Estimates from a network trained on simulations (not first-principles results).

Calculations on AgSeS₂O₈ in No. 12 with ML-r2SCAN+rVV10 yield a valence-band hole effective mass of 3.6 m_e.
Calculations on PuCa₂K₃O₆ in No. 12 with ML-DFT-r2SCAN yield a valence-band hole effective mass of 18.0 m_e.
With ML-DFT-r2SCAN, we obtain for ScLaLi₂Te₄ in No. 10 a valence-band hole effective mass of 0.53 m_e.
Calculations on ZnGa(CN2)N in P3m1 with ML-r2SCAN+rVV10 yield a valence-band hole effective mass of 1.39 m_e.
With ML-r2SCAN+rVV10, we obtain for CdCa₂SeS₂ in No. 36 a valence-band hole effective mass of 1.73 m_e.
With ML-r2SCAN+rVV10, we obtain for YTl₃Cl₆ in No. 5 a valence-band hole effective mass of 1.44 m_e.
With ML-DFT-r2SCAN, we obtain for PbAl2O4 in C2221 a valence-band hole effective mass of 2.61 m_e.
With ML-DFT-r2SCAN, we obtain for Rh₃LaO₆ in No. 62 a valence-band hole effective mass of 5.2 m_e.